Predictions of a model fitted to DFT for possibly hypothetical materials (not simulated directly)

Calculations on amorphous silicon aluminum germanium oxide (Al/(Si+Al+Ge) = 0.24, Ge/(Si+Al+Ge) = 0.11) with ML-r2SCAN meta-GGA (remark: a learned potential made the glass) yield an ε_s of 4.64.

With ML-r²SCAN+rVV10, we obtain for orthorhombic perovskite KNbO3(100) deposited on cubic C(100) (remark: this method failed a lab check) a separation work of 1.30 J m-2.

Calculations on amorphous Te73Al27 oxide with ML-r²SCAN+rVV10 (remark: a learned potential made the glass) yield an energy of formation of -1.58 eV atom⁻¹.

Calculations on a (001) slab of CaMgHg3Te4PbS (space group P1, triclinic) with ML-r2SCAN meta-GGA yield an ionisation energy of 5.30 eV.